Machine-learning estimates, not calculations

crystal & functional & remark & result \\
\hline
Fm-3m Co2MnSn(110) on P63/m Ti3Se4(10-10) & surrogate r²SCAN+rVV10 & - & separation work 1.73 J/m2 \\
SrGa$_{4}$(112)/ScAuSn(110) stack & surrogate r²SCAN+rVV10 & this method failed a lab check: work of separation & separation work 1.83 J/m2 \\
Nb$_{2}$GaC(10$\bar{1}$0)/LuNiSb(110) stack & surrogate r²SCAN+rVV10 & this method failed a lab check: work of separation & separation work 1.98 J/m2 \\
NiSi$_{2}$(111)/Na$_{2}$PtO$_{2}$(001) stack & surrogate r²SCAN+rVV10 & this method failed a lab check: work of separation & separation work 0.59 J/m2 \\
Dy(0001)/TiW(110) [bcc (110)] stack & surrogate r²SCAN+rVV10 & - & separation work 3.16 J/m2 \\
Y$_{2}$BiO$_{2}$(001)/K(110) stack & surrogate r²SCAN+rVV10 & - & separation work 1.14 J/m2 \\
MgBr$_{2}$(0001)/CaI$_{2}$(0001) stack & surrogate r²SCAN+rVV10 & - & separation work 0.16 J/m2 \\
ZrB$_{12}$(110)/ZnTe(110) stack & surrogate r²SCAN+rVV10 & this method failed a lab check: work of separation & separation work 1.34 J/m2 \\
CaO(001)–Pb(111) interface & surrogate r²SCAN+rVV10 & this method failed a lab check: a work of adhesion's change between two substrates & ideal work of separation (W$_{sep}$) 0.48 J/m2 \\
ZrTe$_{2}$(0001)/Ca$_{4}$Bi$_{2}$O(001) stack & surrogate r²SCAN+rVV10 & this method failed a lab check: work of separation & separation work 0.56 J/m2 \\
rutile-type SiO$_{2}$(100)–Ta(110) interface & surrogate r²SCAN+rVV10 & this method failed a lab check: a work of adhesion's change between two substrates & ideal work of separation (W$_{sep}$) 1.37 J/m2 \\
brookite-type TiO$_{2}$(110)–Cd(0001) interface & surrogate r²SCAN+rVV10 & this method failed a lab check: a work of adhesion's change between two substrates & ideal work of separation (W$_{sep}$) 0.55 J/m2 \\
Pnma CaZrO3(010) on Pm-3m PbTiO3(110) & surrogate r²SCAN+rVV10 & - & separation work 1.74 J/m2 \\
LaTaO$_{4}$(001)/TlCl(110) stack & surrogate r²SCAN+rVV10 & - & separation work 0.94 J/m2 \\
P6222 TaGe2(0001) on Fm-3m Au(100) & surrogate r²SCAN+rVV10 & - & separation work 2.55 J/m2 \\
Rh$_{2}$P(111)/LaPd$_{3}$(111) stack & surrogate r²SCAN+rVV10 & - & separation work 2.47 J/m2 \\
YAg(110)/AlB2-type YSi$_{2}$(10$\bar{1}$0) stack & surrogate r²SCAN+rVV10 & - & separation work 2.16 J/m2 \\
Ta-terminated tungsten carbide-type TaN(10$\bar{1}$1)–Pb(001) interface & surrogate r²SCAN+rVV10 & this method has passed no lab check, and failed one on pairs that react & ideal work of separation (W$_{sep}$) 2.23 J/m2 \\
Mo$_{3}$Si(100)/NiMnSb(111) stack & surrogate r²SCAN+rVV10 & - & separation work 3.75 J/m2 \\
LaZn(110)/ilmenite-type CaSnO$_{3}$(0001) stack & surrogate r²SCAN+rVV10 & this method failed a lab check: work of separation & separation work 1.1 J/m2 \\
Y$_{4}$C$_{5}$(110)/TiTe$_{2}$(0001) stack & surrogate r²SCAN+rVV10 & - & separation work 1.2 J/m2 \\
MoP(10$\bar{1}$0)/CuCrO$_{2}$(1$\bar{1}$02) stack & surrogate r²SCAN+rVV10 & this method failed a lab check: work of separation & separation work 1.12 J/m2 \\
PdCoO$_{2}$(01$\bar{1}$5)/Sn(100) stack & surrogate r²SCAN+rVV10 & - & separation work 2.58 J/m2 \\
Pm-3n Nb3Pt(111) on Fm-3m SrO(100) & surrogate r²SCAN+rVV10 & this method failed a lab check: work of separation & separation work 1.84 J/m2 \\